Formula	Symmetry	System	Functional	Remark	Result
tetragonal Ni2Ag2In	P4/mbm, tetragonal	-	ML-r2SCAN	-	negative of the ratio of the real to the imaginary part of the permittivity at 633 nm 0.2
orthorhombic YScZn3Cu	Pmm2, orthorhombic	-	ML-r2SCAN	-	volume-specific absorption cross-section σ_abs/V of a small sphere in H₂O (700–1350 nm) 5.3 μm²/μm³
monoclinic AlIn3H3IO7	C2/m, monoclinic	(111)-oriented surface	ML-r2SCAN	-	occupied surface-state energy referenced to the valence band top 0.28 eV
tetragonal YMg4ScAlAu4	P4/mmm, tetragonal	-	ML-r2SCAN	-	imaginary part of the dielectric constant due to interband transitions at 1.5 eV 20
Al6In4Ga5Pd5Rh10	Fdd2	-	ML-r2SCAN	-	real permittivity ε′ at 633 nm -2
LiTlH4	C2/m	-	ML-r2SCAN+rVV10	-	E(VB) − E(VB−1) 0.93 eV
hexagonal In2GeSe	P63/mmc, hexagonal	-	ML-PBEsol	-	net magnetic moment μ 0.00 μB per atom
orthorhombic Ba2MgP2	Cmc21, orthorhombic	temperature: 300 K	ML-r2SCAN+rVV10	-	percentage contribution of four-phonon processes to the scattering of heat-carrying phonons 4.6
trigonal Ba3MnTa2O9	P-3m1, trigonal	-	ML-r2SCAN+U and HSE06	-	largest ωLO among the polar modes 782 1/cm
orthorhombic Sr2MgMn3AuO3	Imm2, orthorhombic	-	ML-r2SCAN	-	imaginary part of the dielectric constant due to interband transitions at 2 eV 8
triclinic Tm2Al4V2Ni4O19	P1, triclinic	-	ML-r2SCAN+U shifted to the HSE06 gap	-	maximum theoretical PV efficiency for a 0.5-micrometer-thick absorber (direct absorption only) 23 %
orthorhombic Bi3GaO7	C2221, orthorhombic	-	ML-r2SCAN+U	-	elastic stiffness C12 91 GPa
P42/mnm Ti2N(110) on I41/amd ScVO4(100)	-	-	ML-r2SCAN+rVV10	-	interface dipole -1.4 eV
tetragonal Ga3InSb4	I-42m, tetragonal	neutral indium vacancy, indium-rich environment	ML-r2SCAN	-	variation of the total magnetic moment 0.0 μB
C-type Lu2Si2O7	-	hydrogen in an interstitial position, under the most favorable growth conditions for the defect	ML-r2SCAN with HSE06 band edges	further charges may be stable	formation energy E_f of the defect with charge +1 for a Fermi level at the top of the valence band -2.0 eV
a-(ZnO)0.547(SnO2)0.335(Al2O3)0.117	-	-	ML-r2SCAN with HSE06's shift	a learned potential made the glass; this method failed a lab check	refractive index at 633 nm 1.96
LiSbO3	R3c	-	ML-r2SCAN	-	phonon cutoff frequency 817 1/cm
trigonal RbK2AmV2O8	P-3m1, trigonal	-	ML-r2SCANh	-	predicted lowest direct bandgap 2.2 eV
Al21In7Cu4Au43	P21/m	-	ML-r2SCAN	-	speed of sound (transverse waves) 1.6 km/s
rhombohedral Y2MgCu2Si5S4	R-3m, rhombohedral	-	ML-r2SCAN	-	volume-specific absorption cross-section σ_abs/V of a small sphere in H₂O (400–700 nm) 9.0 μm²/μm³
tetragonal FeNi6Pb	P4/mmm, tetragonal	-	ML-r2SCAN	-	hydrostatic bulk modulus 177 GPa
tetragonal Ir2ZnSn	I4/mmm, tetragonal	-	ML-r2SCAN	-	dip position in the reflection spectrum 526 nm
cubic Cs4Cu2O	Fd-3m, cubic	-	ML-r2SCAN	-	volume scaling exponent of the magnetic moment 0.0
triclinic Ba3Sr3Ac4O12	P1, triclinic	-	ML-r2SCAN	-	index of refraction 2.0
C12H8CdSb8S2	P-1	neutral Sb vacancy, Sb-rich	ML-r2SCAN+rVV10	-	unrelaxed formation energy E_f 3.3 eV
orthorhombic BeAl2SiO6	Pnma, orthorhombic	-	ML-r2SCAN shifted to the HSE06 gap	-	long-wavelength limit of the optical refractive index n∞ 1.7
rhombohedral NaYPo2	R-3m, rhombohedral	-	ML-HSE06	-	predicted SOC-corrected minimum direct gap 1.7 eV
orthorhombic SrCrSe2F	Ama2, orthorhombic	temperature: 300 K	ML-r2SCAN	-	lattice thermal conductivity at a crystallite size of 100 nm 2.2 W/mK
rhombohedral MnCo5NiRh7	R3, rhombohedral	-	ML-r2SCAN	-	plasma frequency along the direction where it is highest 4.9 eV
tetragonal SrIr4Ge6	I-42m, tetragonal	-	ML-r2SCAN	-	cohesive energy with SOC 5.0 eV/atom
monoclinic TiTa2ScC4	P2/m, monoclinic	-	ML-r2SCAN	-	mean ε2 over 800–2500 nm (interband only, no Drude term) 8
orthorhombic Y2Mn3B5	Pnma, orthorhombic	-	ML-r2SCAN	-	optical reflectivity R at 650 nm 49 %